Estimates from a network trained on simulations for real and hypothetical materials (not calculations):

When orthorhombic Ba₅Ga₂SnC₆N₁₅ (Pmna) is calculated with ML-DD-r2SCANH with spin-orbit coupling, the lowest direct band-to-band transition energy minus band gap in DD-r2SCANH is 0.051 eV. When a H interstitial defect in monoclinic YTlSi₃N₆ (P2₁) (in the growth that favours it most) is calculated with ML-r2SCAN with HSE06 band edges (remark: further charges may be stable), the formation energy E_f of the defect with charge -1 for a Fermi level at the top of the valence band is 4.39 eV. We ran ML-r2SCAN meta-GGA on tetragonal BaIn₄Sn₃ (P4/mmm) and found that its ρλ figure of merit along the worst transport axis is 82 ×10⁻¹⁶ Ω m². We ran ML-r2SCAN meta-GGA on Zr2AgCu3 (Pm) and found that its volume-normalized absorption cross section of a small nanosphere in water (700–1350 nm) is 4.65 μm²/μm³.